Learned estimates of DFT results for possibly hypothetical materials (not first-principles results).

Within ML-r²SCAN shifted to the HSE06 gap, Al2SnTe (I-42d) is found to have an onset of direct absorption at 10 per μm of 2.28 eV.
monoclinic Tc4MgCa7Li4H24 (#8) was studied in ML-r²SCAN shifted to the HSE06 gap, where its onset of direct absorption at 10 per μm equals 3.32 eV.
Mn3C4S2N2O4 (P-1) was studied in ML-r²SCAN+rVV10 shifted to the HSE06 gap, where its onset of direct absorption at 10 per μm equals 4.17 eV.
triclinic C22H32ZnN12O10 (#2) was studied in ML-r²SCAN+rVV10 shifted to the HSE06 gap, where its onset of direct absorption at 10 per μm equals 4.38 eV.
triclinic ZnTmNa7S2O12 (#2) was studied in ML-r²SCAN shifted to the HSE06 gap, where its onset of direct absorption at 10 per μm equals 7.03 eV.
Within ML-r²SCAN shifted to the HSE06 gap, MgH4C4O6 (C2/c) is found to have an onset of direct absorption at 10 per μm of 6.76 eV.
Within ML-r²SCAN+U shifted to the HSE06 gap, monoclinic YScF4 (#15) is found to have an onset of direct absorption at 10 per μm of 2.09 eV.
Pb4SSe3 (P2/c) was studied in ML-r²SCAN+rVV10 shifted to the HSE06 gap, where its onset of direct absorption at 10 per μm equals 1.86 eV.
Within ML-r²SCAN+rVV10 shifted to the HSE06 gap, Sb2SiS5 (P2/c) is found to have an onset of direct absorption at 10 per μm of 3.00 eV.
triclinic Fe4K3LuO12 (#2) was studied in ML-r²SCAN+U shifted to the HSE06 gap, where its onset of direct absorption at 10 per μm equals 2.46 eV.
Within ML-r²SCAN+rVV10 shifted to the HSE06 gap, rhombohedral CdFr4As2 (#166) is found to have an onset of direct absorption at 10 per μm of 2.21 eV.
Within ML-r²SCAN+rVV10 shifted to the HSE06 gap, orthorhombic Bi2CaTe4 (#63) is found to have an onset of direct absorption at 10 per μm of 1.62 eV.